Machine-learning estimates, not calculations

Crystal; Symmetry; System; Functional; Migration barrier [eV]
LiTaO3; R3c; interstitial argon (Ar_i) diffusion, rhombohedral, q = 0; ML-estimated HSE06; 0.89
SnO2; P42/mnm; interstitial tungsten (W_i) diffusion, rutile, q = +2; ML-predicted r2SCAN; 1.42
W; -; germanium–vacancy pair moving on the tungsten sublattice; ML-predicted r2SCAN; 2.19
CdTe; F-43m; Ta migration by the interstitial mechanism, zinc-blende, charge +5; ML-estimated r2SCAN; 1.76
ZnSe; -; interstitial sulfur (S_i) diffusion, q = -2; ML-r2SCAN; 0.97
TiO2; I41/amd; tantalum–vacancy pair moving on the titanium sublattice, anatase, q = -3; ML-estimated r2SCAN; 2.93
ZrO2; P42/nmc; interstitial sulfur (S_i) diffusion, tetragonal, q = -2; estimated r2SCAN; 1.26
Rh; Fm-3m; Zr migration by the vacancy mechanism, fcc, on Rh's site, paired with a vacancy of Rh; estimated r2SCAN; 1.93